Surrogate-model predictions

[surrogate r2SCAN+rVV10] tetragonal NbGa3(001) deposited on orthorhombic MoO3(100) (remark: this method failed a lab check: work of separation): work per unit area to separate the interface into two free surfaces = 1.95 J/m^2
[surrogate r2SCAN+rVV10] rhombohedral SrSn2As2(0001) deposited on hexagonal Ti3SiC2(0001): work per unit area to separate the interface into two free surfaces = 2.05 J/m^2
[surrogate r2SCAN+rVV10] monoclinic TaSb2(20-1) deposited on hexagonal Nb3Te4(10-10): work per unit area to separate the interface into two free surfaces = 1.35 J/m^2
[surrogate r2SCAN+rVV10] cubic Th(111) deposited on cubic GaN(110) (remark: this method failed a lab check: work of separation): work per unit area to separate the interface into two free surfaces = 2.9 J/m^2
[surrogate r2SCAN+rVV10] Ag(111) on Si-ended Ti3SiC2(0001) (312 MAX structure) (remark: this method has passed no lab check, and failed one on pairs that react): reversible work per unit area to separate the interface into two free surfaces = 2.19 J/m^2
[surrogate r2SCAN+rVV10] Ir(111)/NbC(110) (rock salt structure) (remark: this method has passed no lab check, and failed one on pairs that react): reversible work per unit area to separate the interface into two free surfaces = 4.89 J/m^2
[surrogate r2SCAN+rVV10] P4/mmm TiAl(101) on P4/mbm Ta3B2(110): work per unit area to separate the interface into two free surfaces = 4.89 J/m^2
[surrogate r2SCAN+rVV10] Pt3Sn(111)/Ti-terminated Ti2AlN(0001) (211 MAX structure) (remark: this method has passed no lab check, and failed one on pairs that react): reversible work per unit area to separate the interface into two free surfaces = 5.1 J/m^2
[surrogate r2SCAN+rVV10] orthorhombic Ti6Ge5(011) deposited on hexagonal GaS(0001) (remark: this method failed a lab check: work of separation): work per unit area to separate the interface into two free surfaces = 0.92 J/m^2
[surrogate r2SCAN+rVV10] Fd-3m LaRu2(111) on Immm Li2PdO2(001) (remark: this method failed a lab check: work of separation): work per unit area to separate the interface into two free surfaces = 1.47 J/m^2
[surrogate r2SCAN+rVV10] cubic TiIr3(100) deposited on tetragonal TiGa3(101): work per unit area to separate the interface into two free surfaces = 4.78 J/m^2
[surrogate r2SCAN+rVV10] tetragonal Ta2Ni(110) deposited on orthorhombic PdSe2(001) (remark: this method failed a lab check: work of separation): work per unit area to separate the interface into two free surfaces = 3.27 J/m^2